These calculated values have been blurred a little, so none is exact.

In the case of the Zn0.5625Cd0.0625Mg0.375S/ZnTe0.1875Se0.8125 heterojunction on GaAs(110), the valence band discontinuity ΔEv (positive if higher in Zn0.5625Cd0.0625Mg0.375S) from approximate HSE06 + SOC is about -1.17 eV.
The approximate HSE06 + SOC valence band discontinuity ΔEv (positive if higher in In0.875Ga0.125Sb) for the Ga0.125In0.875Sb/InSb heterojunction on In0.875Ga0.125Sb(001) is -0.1 eV.
Going by approximate HSE06 + SOC, the valence band discontinuity ΔEv (positive if higher in ZnS0.25Se0.75) for the ZnSe0.75S0.25/Mg0.875Zn0.125S heterojunction on GaAs(001) should be about 1.44 eV.
The predicted valence band discontinuity ΔEv (positive if higher in Al0.0625Ga0.9375Sb) for the Ga0.9375Al0.0625Sb/Al0.6875Ga0.3125As0.1875Sb0.8125 heterojunction on GaSb(001), using approximate HSE06 + SOC, is 0.5 eV.
Modelling the β-Al1.25In0.5Ga0.25O3/β-Ga1.25Al0.75O3 heterojunction on β-Ga2O3(010) (remark: this method failed a lab check: barrier for holes) with approximate dielectric-dependent hybrid + SOC, one finds that the valence band discontinuity ΔEv (positive if higher in β-Al1.25In0.5Ga0.25O3) is about -0.18 eV.
The approximate dielectric-dependent hybrid + SOC functional places the valence band discontinuity ΔEv (positive if higher in β-Ga2O3) for β-Ga2O3/β-Al0.75In0.25GaO3 on β-Al0.75In0.25GaO3(010) (remark: this method failed a lab check: barrier for holes) at about -0.26 eV.
For reference, the approximate HSE06 + SOC valence band discontinuity ΔEv (positive if higher in In0.8125Al0.1875As0.5Sb0.5) for the In0.8125Al0.1875As0.5Sb0.5/In0.4375Al0.5625As0.125Sb0.875 heterojunction on In0.125Al0.875Sb(110) is about -0.14 eV.
Using approximate HSE06 + SOC, we find that the valence band discontinuity ΔEv (positive if higher in Al0.9375Ga0.0625As0.5625P0.4375) for the Al0.9375Ga0.0625As0.5625P0.4375/GaAs heterojunction on GaAs(110) is -0.8 eV.
Turning to the GaSb0.875P0.125/Al0.5625In0.4375Sb heterojunction on In0.1875Al0.8125Sb(001), the approximate HSE06 + SOC valence band discontinuity ΔEv (positive if higher in GaP0.125Sb0.875) amounts to 0.3 eV.
In the approximate HSE06 + SOC description of the GaAs/In0.3125Al0.5Ga0.1875P heterojunction on GaAs(001), the valence band discontinuity ΔEv (positive if higher in GaAs) is about 0.83 eV.
Result for the Cd0.25Mg0.75S0.3125Se0.6875/In0.375Ga0.625As0.8125Sb0.1875 heterojunction on InP(110), approximate HSE06 + SOC level, valence band discontinuity ΔEv (positive if higher in Cd0.25Mg0.75S0.3125Se0.6875): about -1.77 eV.
Method: approximate HSE06 + SOC; property: valence band discontinuity ΔEv (positive if higher in In0.3125Al0.6875P); structure: the Al0.6875In0.3125P/ZnSe heterojunction on GaAs(110); value: 0.12 eV.
The valence band discontinuity ΔEv (positive if higher in AlAs0.6875Sb0.3125) that approximate HSE06 + SOC assigns to the AlSb0.3125As0.6875/AlSb0.5P0.5 heterojunction on AlAs0.6875Sb0.3125(001) is 0.15 eV.
Here the valence band discontinuity ΔEv (positive if higher in β-Ga2O3) for the β-Ga2O3/β-Al1.25In0.5Ga0.25O3 heterojunction on β-Ga2O3(001) (remark: this method failed a lab check: barrier for holes) is given by approximate dielectric-dependent hybrid + SOC as about 0.33 eV.
